Provenance: each value below was estimated by a machine-learned model emulating the named method, and none was calculated or measured. Some random noise has been added.

Using surrogate HSE06, we find that the complex binding energy (sum of the two neutral formation energies minus that of the neutral pair) for a single O vacancy with Au at a site normally held by Zn as its nearest neighbour in wurtzite ZnO is about 3.18 eV.
Evaluating the neutral binding energy (referenced to the two isolated neutral defects, positive if pairing is favoured) for La on a host lattice site and H at a site normally held by C in adjacent positions in the diamond lattice with surrogate HSE06 gives about 7.5 eV.
Question: For an extra B atom on the monolayer directly beside one B atom adsorbed on the sheet in monolayer MoTe2, what is the binding energy (neutral pair relative to its separate neutral parts, positive if bound) in surrogate HSE06? Answer: 0.0 eV.
The entry for an extra F atom between lattice sites and one W atom in place of a host Cu atom on neighbouring sites in cuprite Cu2O records the surrogate HSE06 binding energy (cost of moving the two defects far apart, all species neutral) as about 2.5 eV.
Using surrogate HSE06, we find that the binding energy (separated minus paired, all defects neutral) for the nearest-neighbour configuration of substitutional N on the O site and the Co_i defect in litharge-type SnO is 1.18 eV.
